Pt2PdMgO6 (No. 65), Sc_Mg | ML-HSE06 (remark: further charges may be stable) | transition level below conduction band (0/-1): 0.24 eV
Bi3BaO4Cl3 (No. 107) | ML-r²SCAN+rVV10 | electron mass (along c): 2.78 m_e
Ga4RuSc5 (No. 123) | ML-r²SCAN | cohesive energy: 4.46 eV/atom
sodium indate (No. 141) | ML-r²SCAN | ionic permittivity: 7.9
IrCdSc2N4 (No. 11) | ML-r²SCAN | lead of parallel spins over the best other order: -5 meV per magnetic atom
AgMg (110) coating on ZnGa2O4 (001) (spinel structure) | ML-r²SCAN+rVV10 | spacing: 1.53 Å
Ga4In3AuSr2 (No. 115) | ML-r²SCAN | reflectance (450 nm): 59.8 %
NbNpSrO6 (No. 5) | ML-r²SCAN shifted to the HSE06 gap | refractive index at long wavelengths: 1.99
Bi3La8AsTe4 (No. 166) | ML-r²SCAN+rVV10 | formation energy with spin-orbit coupling: -1.66 eV/atom
RuLu3 (No. 62) | ML-r²SCAN | least unscreened plasma energy over polarisations: 1.87 eV
Au8Sn2CoAlMg2 (No. 156) | ML-r²SCAN | width of hyperbolic range: 0.000 eV
Nb8O5 (No. 166) | ML-r²SCAN | bulk over shear modulus: 2.20